# Learned estimates of DFT results for possibly hypothetical materials (not calculations)

Calculations on C10H16ClN3 [Cc, monoclinic] with ML-r2SCAN+rVV10 yield a hole eff. mass of 10.7 mₑ.